A fitted model's guesses for known or invented materials (not simulated directly).

## Zn₂Sm₃Ge₄ (space group C2/m, no. 12)
ML-r²SCAN results
bulk over shear modulus: 1.53

## Ti₃ScC₃N (space group Fmmm, no. 69)
ML-r²SCAN results
highest phonon frequency: 780 cm-1

## Al₃Ni₁₂As (space group P4/mmm, no. 123)
ML-r²SCAN results
Debye temperature: 530 K

## Zn₅RuNi₄ (space group Pmmm, no. 47)
ML-r²SCAN results
magnetic moment: 0.001 μB per atom

## CuSc5S8 (space group F-43m)
ML-r²SCAN results
largest longitudinal g: 8 mV m/N

## B₁₂H₁₆O₅ (space group P3₂21, no. 154)
ML-r2SCAN + spin-orbit coupling results
valence spin splitting coefficient α: 0.0100 eV Å

## FeC₄Ge₂ (space group Pmmm, no. 47)
ML-r²SCAN results
interband ε2 (2 eV): 10.4

## Mn₂Y₂Ba₄O₁₁ (space group R3m, no. 160)
ML-r2SCAN+U results
Poisson ratio: 0.286